Formula, Symmetry, Theory, Square root of the mean-square Fermi velocity [×10⁵ m/s]
CoY3Sb2, Ibam, ML-r²SCAN, 2.63
Mo3Ru4Nb, Pmmm, ML-r²SCAN, 5.11